{"formula": "amorphous Si0.5B0.26Ga0.24O1.75", "xc": "ML-r2SCAN+rVV10", "remark": "a learned potential made the glass", "Young's modulus E [GPa]": 52.6}
{"formula": "Ru(10-10) (P6_3/mmc)/SrAl4O7(100) (C2/c)", "xc": "ML-r2SCAN+rVV10 with HSE06 band edges", "remark": "this method failed a lab check", "φBn [eV]": 1.86}
{"formula": "Cs2TcIBr5", "sg": "I4mm", "xc": "ML-r2SCAN+rVV10", "valence-band hole effective mass [m0]": 1.79}
{"formula": "amorphous Se0.65As0.21Sb0.14", "xc": "ML-r2SCAN+D3", "remark": "a learned potential made the glass", "estimated bandgap without tail states [eV]": 1.46}
{"formula": "Sn2Sr5", "sg": "C2/c", "xc": "ML-r2SCAN", "bare plasma frequency ωpl [eV]": 0.71}
{"formula": "Fr3AgS2", "sg": "R-3c", "xc": "ML-HSE06", "high-frequency dielectric constant": 3.56}
{"formula": "NbTe4Br homobilayer", "xc": "ML-r2SCAN+rVV10", "remark": "this method failed a lab check", "interfacial work of separation [J/m²]": 0.293}
{"formula": "crystalline AuNb gate electrode on a-HfO2", "xc": "ML-r2SCAN", "remark": "a learned potential made the glass; this method failed a lab check", "effective work function [eV]": 4.05}
{"formula": "NiGeO3", "sg": "R-3", "case": "(10-10) surface, from the bulk band edges", "xc": "ML-r2SCAN+U", "ionization energy [eV]": 7.31}
{"formula": "LiTbS2", "sg": "R-3m", "case": "(10-17) surface, from the bulk band edges", "xc": "ML-HSE06", "remark": "4f levels left out", "ionization energy [eV]": 5.85}
{"formula": "amorphous Fe0.66Zr0.14Co0.12B0.08", "xc": "ML-r2SCAN", "remark": "a learned potential made the glass", "mass density ρm [g/cc]": 7.48}
{"formula": "Cr6ScSi3Ge", "sg": "P4mm", "xc": "ML-r2SCAN", "remark": "without LO-TO splitting", "highest-frequency Γ mode without LO–TO splitting [1/cm]": 406}